Neural-network predictions for possibly hypothetical materials:

| formula | symmetry | theory | result |
|---|---|---|---|
| Cu<sub>3</sub>B<sub>3</sub>Se<sub>4</sub>S<sub>2</sub> | Pnma, no. 62 | ML-r2SCAN+rVV10 | predicted minimum direct energy gap 1.6 eV |
| cubic Sn(110) with a BaI<sub>2</sub>(100) overlayer, fit 3 | - | ML-r2SCAN+rVV10 | shortest film–substrate distance 3.0 Å |